These calculated values have been blurred a little, so none is exact

With approximate HSE06, we obtain for Lu on Hf's site next to interstitial Li in monoclinic HfO2 (space group P21/c) (remark: some electrons of Lu_Hf–Li_i(-2) may be the host's own; some electrons of Li_i(-1) may be the host's own) an energy gain upon Lu_Hf(-1) + Li_i(-1) → Lu_Hf–Li_i(-2) of 0.31 eV.